Task: estimate the ML-r2SCAN+rVV10 result for a-(TiO₂)₀.₇₇₈(Nb₂O₅)₀.₀₈₁(ZnO)₀.₁₄₁ (remark: a learned potential made the glass).
Answer: tensile modulus 113 GPa